Calculated results with some random noise added

At the approximate r2SCAN level, O hopping between interstitial positions in 4H-SiC (neutral charge state) shows a ΔE$_{m}$ for migration in the (0 0 1) plane of 2.91 eV.
According to approximate HSE06, the $\mathrm{F_{O}}$–$\mathrm{La_{Al}}$ pair in alpha-Al$_{2}$O$_{3}$ has an association energy for $\mathrm{F_{O}}^{•}$ + $\mathrm{La_{Al}}^{•}$ -> ($\mathrm{F_{O}}$-$\mathrm{La_{Al}}$)$^{••}$ (energy cost of separating the pair) of 0.5 eV.
According to approximate HSE06, Ge on C's site next to O on C's site in C (Fd-3m) has an association energy for $\mathrm{Ge_{C}}^{×}$ + $\mathrm{O_{C}}$′ -> ($\mathrm{Ge_{C}}$-$\mathrm{O_{C}}$)′ (energy cost of separating the pair) of 2.48 eV.
According to approximate HSE06, Sc on Hf's site next to a vacancy of O in HfO2 (Pca21) has an association energy for neutral defects (energy cost of separating the pair) of 3.98 eV.
According to approximate HSE06, the $\mathrm{Al_{Si}}$–$\mathrm{Mg_{Si}}$ pair in α-quartz SiO$_{2}$ (No. 154) (remark: the host may rearrange around Al_Si–Mg_Si(+1); the host may rearrange around Mg_Si(+1); a lower state of Mg_Si(+1) may be missing) has an association energy for $\mathrm{Al_{Si}}^{×}$ + $\mathrm{Mg_{Si}}^{•}$ -> ($\mathrm{Al_{Si}}$-$\mathrm{Mg_{Si}}$)$^{•}$ (energy cost of separating the pair) of 2.19 eV.
At the approximate HSE06 level, Al on Sc's site next to Mg on Sc's site in cubic Sc2O3 (Ia-3) shows a charge-state transition level (0/-1) referenced to the VBM of 1 eV.
At the approximate HSE06 level, P on N's site next to Si on Ga's site in wurtzite GaN (P63mc) shows an association energy for neutral defects (energy cost of separating the pair) of 0 eV.
According to approximate HSE06, the $\mathrm{Si_{La}}$–$\mathrm{V_{La}}$ pair in A-La$_{2}$O$_{3}$ (remark: the host may rearrange around Si_La–v_La(-4); Si_La–v_La(-4) may not be converged; Si_La–v_La can rearrange into a lower defect) has a charge-state transition level (-2/-4) referenced to the VBM of 5.23 eV.